* CoSi2 [P6_422], (11-21) facet: ML-r²SCAN work function 4.93 eV
* β-AlIn0.5Ga0.5O3/β-Al0.5In0.5GaO3 on β-Ga2O3(−201): an ML model of a dielectric-dependent hybrid with spin–orbit coupling (remark: this method failed a lab check) hole barrier from the first layer into the second -0.19 eV
* Os7Si8 [R3], (10-14) facet: ML-r²SCAN work function 4.96 eV
* monolayer SnSe2 on TiTe2: ML-r2SCAN+rVV10 with HSE06 band edges (remark: this method failed a lab check) electron barrier 0.21 eV
* cubic V3Si(100)/monoclinic MnPS3(001) interface: ML-r2SCAN+rVV10 (remark: this method failed a lab check) work of separation 2.36 J/m²
* Zr6SiSn3P3 [P21/m]: ML-HSE06 predicted band gap 0.00 eV
* CaGeF6 [R-3]: ML-r²SCAN static permittivity 4.81
* orthorhombic MoGe2(101)/4H SiC(11-20) interface: ML-r2SCAN+rVV10 (remark: this method failed a lab check) work of separation 2.71 J/m²
* Si covered by Hf0.6Ta0.4O1.34N0.57: ML-r2SCAN with hybrid band edges (remark: a learned potential made the glass; this method failed a lab check) electron barrier 0.50 eV
* Sc8P3Se4 [C2/m]: ML-r²SCAN energy of formation -1.69 eV per atom
* InGa2Sb3 [Cc], point defect Ge_{Sb}: ML-r2SCAN+rVV10 with HSE06 band edges (remark: further charges may be stable) transition level above valence band (0/-1) 0.00 eV
* non-crystalline Si22.4Sc8.2Y5O64.5: ML-r²SCAN (remark: a learned potential made the glass) formation energy -3.20 eV/atom
* Sr4Lu4Ga3AlO16 [Cm]: ML-r2SCAN, over all directions mean electron mass 0.45 electron masses
* Ba7InNi5Rh [C2]: ML-r2SCAN, quasi-harmonic to first order mean linear thermal expansion at 300 K by r2SCAN 16.5 10⁻⁶/K
* Al2ZnSeS3 [Pca2_1]: ML-r2SCAN+rVV10 bulk modulus 48.9 GPa
* non-crystalline Si24.5Hf11.3Ca1.9O39.9N22.4: ML-r²SCAN (remark: a learned potential made the glass) static dielectric constant 10.0
* Rb2MgSnSe4 [I-42m]: ML-r2SCAN+rVV10 energy of formation -1.18 eV per atom
* KNaSe [Pnma]: ML-r2SCAN and r2SCAN+rVV10 electronic permittivity 3.65
* cubic VN(100)/tetragonal Ta2B(101) interface: ML-r2SCAN+rVV10 (remark: this method failed a lab check) work of separation 3.37 J/m²
* Ti2Ta2In [I4/mmm], (105) facet: ML-RPBE adsorption energy of O by RPBE -2.84 eV
* amorphous As26Sb11S63: ML-HSE06 (remark: a learned potential made the glass) predicted gap without tail states 2.51 eV
* GeMnO(NiO3) [Pnma]: ML-r2SCAN+U hole mass 6.0 m_e
* Sb [R-3m], Bi at infinite dilution: ML-r2SCAN+rVV10 heat of solution from its element 0.19 eV
* KLi3Ge4O10 [C2/m]: ML-HSE06 predicted band gap 5.16 eV